Calculated results with some random noise added

- monoclinic HfO2, Sc at a Hf site next to Ti replacing a Hf atom: approximate HSE06 binding energy when E_F lies at the conduction band's bottom -0.39 eV